Surrogate-model predictions for known or invented materials (not calculations)

ML-DFT (r2SCAN) predicts that a neutral scandium monovacancy in YSc$_{3}$O$_{6}$ (space group P2$_{1}$/m, #11) (Sc-rich) has a defect formation energy of 12.91 eV.
ML-r²SCAN+U predicts that a neutral O vacancy in Ba5CaLa2Fe4O15 (space group Cc) (O-rich) has a defect formation energy of 4.21 eV.
ML-DFT (r2SCAN) gives a neutral lanthanum monovacancy in La$_{12}$Co$_{5}$Sn (space group Immm, #71) (La-rich) a defect formation energy of 1.12 eV.
ML-DFT (r2SCAN) predicts that a neutral holmium monovacancy in Li$_{2}$CaHo$_{2}$PdWO$_{9}$ (space group P$\bar{1}$, #2) (Ho-rich) has a defect formation energy of 10.94 eV.
ML-r²SCAN+rVV10 predicts that a neutral Cu vacancy in Cu3NbTe2Se2 (space group Cmm2) (Cu-rich) has a defect formation energy of 0.85 eV.
ML-DFT (r2SCAN) gives a neutral oxygen monovacancy in Na$_{3}$Cd$_{3}$OsO$_{8}$ (space group R$\bar{3}$m, #166) (O-rich) a defect formation energy of 2.38 eV.
ML-DFT (r2SCAN) gives a neutral F vacancy in TmGaF6 (space group Fm-3m) (F-rich) a defect formation energy of 6.38 eV.
ML-r²SCAN+U gives a neutral O vacancy in Ni2GeO4 (space group Pnma) (O-rich) a defect formation energy of 3.74 eV.
ML-DFT (r2SCAN) gives a neutral oxygen monovacancy in AcAlGe$_{3}$O$_{9}$ (space group R$\bar{3}$, #148) (O-rich) a defect formation energy of 4.74 eV.
ML-DFT (r2SCAN) predicts that a neutral iron monovacancy in TaFe$_{2}$ (space group Fd$\bar{3}$m, #227) (Fe-rich) has a defect formation energy of 2.63 eV.
ML-DFT (r2SCAN) gives a neutral O vacancy in Cs3RbTc2O8 (space group C2/m) (O-rich) a defect formation energy of 3.61 eV.
ML-DFT (r2SCAN) gives a neutral cobalt monovacancy in MoCoSi$_{2}$ (space group P2$_{1}$, #4) (Co-rich) a defect formation energy of 1.24 eV.
ML-DFT (r2SCAN) predicts that a neutral scandium monovacancy in Sc$_{12}$Hf$_{35}$N$_{25}$ (space group C2/m, #12) (Sc-rich) has a defect formation energy of 2.49 eV.
ML-DFT (r2SCAN) gives a neutral O vacancy in SrTa3O4 (space group P21/m) (O-rich) a defect formation energy of 5.78 eV.
ML-DFT (r2SCAN) gives the neutral N vacancy in Pd₃AuN (space group Pm3̄m) (N-rich) a defect formation energy of 0.05 eV.
ML-DFT (r2SCAN) gives a neutral oxygen monovacancy in Ra$_{2}$PbZrO$_{6}$ (space group R$\bar{3}$, #148) (O-rich) a defect formation energy of 2.87 eV.